Neural-network predictions for materials that may not exist (not first-principles results).

compound	symmetry	case	functional	ionisation energy [eV]
Sb2TeS2	Cmc21	(010) surface	ML-r²SCAN+rVV10	5.2
NbNa$_2$Ba$_2$SiSe$_7$(011) surface	#6	-	ML-r²SCAN+U	4.0
Ga$_2$La$_4$O$_9$ cuspidine(011) surface	-	-	ML-r²SCAN+D4	5.0
Fe$_2$SiO$_4$ (iron(II) orthosilicate)	#62	(100) facet	ML-r²SCAN+U	4.3